Source of all values: a machine-learned model estimating the named method's output, not calculations or measurements. Some random noise has been added.

The ML-estimated HSE06 functional places the neutral-state binding energy for substitutional Ta on the Ge site and a single Br atom replacing Si on neighbouring sites in SiGe, ordered as zinc blende (the real alloy is random) at about 0.79 eV.
Entry for SiGe (F-43m) containing Pd occupying one Ge site and substitutional Pd on the Ge site as nearest neighbours (remark: all defects neutral): ML-estimated HSE06 pairwise binding energy = about 0.5 eV.
[ML-estimated HSE06] The defect-pair binding energy for Zr occupying one Mo site and an added Zr atom on top of the layer side by side in monolayer MoS2 (remark: all defects neutral) is about 1.74 eV.
ML-estimated r2SCAN predicts the minimum segregation energy (interface minus semiconductor interior, at the most favourable site) for Ga on a host lattice site placed at the TiCr2-on-Si(111) interface (remark: an idealized interface) to be -1.06 eV.
